Formula & Space group & Functional & Plasma frequency [eV] \\
\hline
La3Ga2Ni2Rh3 & P-43m & ML-DFT-r2SCAN & 2.71 \\
Ti₂₅Al₈Ge₃ & P4/mmm & ML-DFT-r2SCAN & 1.85 \\